According to ML-r²SCAN, Pd2PtB in I4/mmm has a predicted electronic band gap of 0.00 eV.